Estimated by a model fitted to DFT

With surrogate r²SCAN+rVV10, we obtain for the Ag(001)/B-terminated YB2(0001) (aluminium diboride structure) interface (remark: this method has passed no lab check, and failed one on pairs that react) a work of separation of 3.1 J/m².
With surrogate r²SCAN+rVV10, we obtain for the Zr(0001)/VSi-terminated V3Si(001) (A15 structure) interface (remark: this method has passed no lab check, and failed one on pairs that react) a work of separation of 4.2 J/m².
Calculations on the V(110)/ZnF2(100) (rutile structure) interface with surrogate r²SCAN+rVV10 (remark: this method has passed no lab check, and failed one on pairs that react) yield a work of separation of 2.6 J/m².
With surrogate r²SCAN+rVV10, we obtain for P6422 TaSi2(10-10) on F-43m BeS(110) (remark: this method failed a lab check: work of separation) a work of separation of 1.3 J/m².
Calculations on cubic V3Sn(100)/hexagonal Mg(10-11) with surrogate r²SCAN+rVV10 yield a work of separation of 2.1 J/m².
Calculations on hexagonal Ta2GaC(0001)/tetragonal Pt2Si(112) with surrogate r²SCAN+rVV10 yield a work of separation of 4.6 J/m².
With surrogate r²SCAN+rVV10, we obtain for monoclinic LaTaO4(100)/tetragonal AlInP2(112) [zincblende (110)] a work of separation of 1.2 J/m².
Calculations on cubic Cu(111)/cubic ScRh3(110) with surrogate r²SCAN+rVV10 yield a work of separation of 3.4 J/m².
Calculations on cubic Ir(100)/monoclinic Nb6C5(110) with surrogate r²SCAN+rVV10 yield a work of separation of 4.6 J/m².
With surrogate r²SCAN+rVV10, we obtain for monoclinic Cu6Sn5(100)/cubic Co(100) a work of separation of 3 J/m².
With surrogate r²SCAN+rVV10, we obtain for tetragonal Ti5Si4(001)/orthorhombic Ag3PS4(100) (remark: this method failed a lab check: work of separation) a work of separation of 2.6 J/m².
With surrogate r²SCAN+rVV10, we obtain for monoclinic Pt3Si(10-1)/tetragonal CuGaSe2(110) (remark: this method failed a lab check: work of separation) a work of separation of 1.4 J/m².